Surrogate-model predictions for possibly hypothetical materials (not simulated directly)

We ran ML-DFT-r2SCAN on La3Mg2In3 (P312, No. 149) and found that its ρλ along the most favorable axis is 34 ×10⁻¹⁶ Ω m².
When Mg3SnGe4Bi8 (Pmm2, No. 25) is calculated with ML-r²SCAN+rVV10, the single-crystal elastic constant C44 is 14 GPa.
We ran ML-DFT-r2SCAN on SrY5Zn2 (Immm) and found that its ε2 at 0.5 eV excluding the intraband (Drude) term is 52.
We ran ML-DFT-r2SCAN on Al8C2BrNO4 (P3m1, No. 156) and found that its hyperbolic window width is 0.52 eV.
We ran ML-DFT-r2SCAN on Mg3Au8Ag (P3m1, No. 156) and found that its real part of the dielectric function at 633 nm is -14.
We ran ML-DFT-r2SCAN on Ba3Au2Ga2 (Immm, No. 71) and found that its lowest of the three principal unscreened plasma energies is 1.9 eV.
We ran ML-r²SCAN+rVV10 on La2InBi4 (P-4m2) and found that its ε2 at 1.25 eV excluding the intraband (Drude) term is 15.
We ran ML-DFT-r2SCAN on TlCo (Pmmn) and found that its mass per unit volume is 11 g/cm3.